Bi2ZrO5 in R-3m, O self-interstitial / ML-r²SCAN with HSE06 band edges (remark: further charges may be stable) / transition level above valence band (+1/0) 0.56 eV